Estimated by a model fitted to DFT

Q: What does ML-estimated r2SCAN+rVV10 give for Fm-3m TbTe(100) on R-3m RbNdSe2(0001) (remark: this method failed a lab check: work of separation)?
A: The work of separation is 0.26 J/m².

Task: estimate the ML-estimated r2SCAN+rVV10 result for orthorhombic Ti3B4(001) covered by trigonal SiTe2(10-10).
Answer: work of separation 2.4 J/m²